Calculated results with some random noise added

At the approximate HSE06 level, the Mg_Hf-Sr_Hf complex in baddeleyite-type HfO2 (remark: the host may rearrange around Mg_Hf–Sr_Hf(+1); a lower state of Mg_Hf–Sr_Hf(+1) may be missing; the host may rearrange around Mg_Hf–Sr_Hf(0)) shows a +1/0 thermodynamic level (from VBM) of 0.91 eV.